Estimates for ideal, clean interfaces

Sr(001) bonded to NbC(001) by surrogate r²SCAN+rVV10 (remark: this method has passed no lab check, and failed one on pairs that react) -> ideal work of separation (W_sep) 1.38 J/m^2
P63/mcm Ti5Si3(10-10) on Pm-3m SmRh(100) by surrogate r²SCAN+rVV10 -> separation work 4.55 J/m^2
Pm-3m PrMg(110)/R-3m NaTmS2(10-14) interface by surrogate r²SCAN+rVV10 (remark: this method failed a lab check: work of separation) -> separation work 1.32 J/m^2
P63/mcm Zr5Al3C(10-11)/P6/mmm TaB2(10-11) interface by surrogate r²SCAN+rVV10 -> separation work 3.05 J/m^2
Pnma PdSi(011)/Pcca BiGaO3(001) interface by surrogate r²SCAN+rVV10 (remark: this method failed a lab check: work of separation) -> separation work 1.49 J/m^2
Al3Sc(111) bonded to Li3PO4(010) by surrogate r²SCAN+rVV10 (remark: this method failed a lab check: a work of adhesion's change between two substrates) -> ideal work of separation (W_sep) 0.91 J/m^2
C2/m TaTe2(20-1)/R-3 ZnPtF6(01-12) interface by surrogate r²SCAN+rVV10 (remark: this method failed a lab check: work of separation) -> separation work 0.35 J/m^2
Pnma Sb2Se3(100) on R-3m LaCuO2(01-12) by surrogate r²SCAN+rVV10 -> separation work 0.47 J/m^2